At the ML-r2SCAN level, CuAlTiS4 (Imma, No. 74) (remark: probably metallic, and in good metals electrons carry most of the heat) shows a minimum lattice thermal conductivity of 1.11 W/(m K).

According to ML-r2SCAN+rVV10 with HSE06 band edges, AlAs(110) [F-43m] with a ZnSiAs2(110) [I-42d] overlayer has a conduction offset (film less substrate) of 0.25 eV.

At the ML-r2SCAN level, Ho8CoGa3 (P63mc, No. 186) shows an elastic constant (C11) of 104 GPa.

According to ML-r2SCAN+rVV10, Fm-3m Li3Sb(100) on Fm-3m SrF2(110) has a shortest distance across of 1.87 Å.